Estimates for ideal, clean interfaces

compound  functional  remark  work of separation [J/m²]
Imma BaPbO3(100) on P41212 SiO2(100)  surrogate r2SCAN+rVV10  -  2.82
R-3m TlErS2(0001) on Fd-3m Ge(111)  surrogate r2SCAN+rVV10  -  0.57
BaSb2O6(11-20) (P-31m)/La2Pd2O5(110) (P42/m)  surrogate r2SCAN+rVV10  -  1.44
Mg2Si(110) (Fm-3m)/AgGaTe2(110) (I-42d)  surrogate r2SCAN+rVV10  -  1.41
ZrC(100) (Fm-3m)/BaSiO3(001) (P212121)  surrogate r2SCAN+rVV10  this method failed a lab check: work of separation  0.7
YCuS2(100) (Pnma)/HfO2(111) (P21/c)  surrogate r2SCAN+rVV10  -  1.05
Si(100) (Fd-3m)/LaAlO3(100) (Pm-3m)  surrogate r2SCAN+rVV10  -  2.4
BaMg2P2(0001) (P-3m1)/Ba2CaWO6(101) (I4/m)  surrogate r2SCAN+rVV10  -  1.36
YPd3(111) (Pm-3m)/VNi3(112) (I4/mmm)  surrogate r2SCAN+rVV10  -  3.78
CdSe(110) (F-43m)/InGaSb2(100) (P-4m2) [zincblende (110)]  surrogate r2SCAN+rVV10  -  1
Cmc21 Ge2ON2(110) on Pca21 HfO2(110)  surrogate r2SCAN+rVV10  -  2.22
I4/mcm Mo5Ge3(110) on P-3m1 Ba3MgNb2O9(11-20)  surrogate r2SCAN+rVV10  this method failed a lab check: work of separation  1.31
ZrPtGe(001) (Pnma)/WB2(0001) (P63/mmc)  surrogate r2SCAN+rVV10  -  4.6
Pa-3 CoS2(100) on Pm-3m VRh3(100)  surrogate r2SCAN+rVV10  -  2.98
CdSe(10-10) (P63mc)/Mg3BN3(10-12) (P63/mmc)  surrogate r2SCAN+rVV10  -  0.94
ScSb(100) (Fm-3m)/Cs(100) (Im-3m)  surrogate r2SCAN+rVV10  -  0.7
NiS(11-20) (R3m)/LaAlO3(01-12) (R-3c)  surrogate r2SCAN+rVV10  this method failed a lab check: work of separation  1.14
Ru2Si(010) (Pnma)/CuBS2(101) (I-42d)  surrogate r2SCAN+rVV10  this method failed a lab check: work of separation  2.1
P42/mnm CoGa3(100) on Pm-3m TiTc(110)  surrogate r2SCAN+rVV10  -  3.7
MoP(10-11) (P-6m2)/Co2B(101) (I4/mcm)  surrogate r2SCAN+rVV10  -  3.96
Re(0001) in contact with GaN(11−20)  surrogate r2SCAN+rVV10  this method failed its lab check  2.54
Fe(110) on Ru-ended RuSi(111) (caesium chloride structure)  surrogate r2SCAN+rVV10  this method has passed no lab check, and failed one on pairs that react  3.84
Ru7B3(11-20) (P63mc)/Mo(100) (Im-3m)  surrogate r2SCAN+rVV10  -  5.65
Fm-3m Rh(110) on Pm-3m TiRu(111)  surrogate r2SCAN+rVV10  -  5.79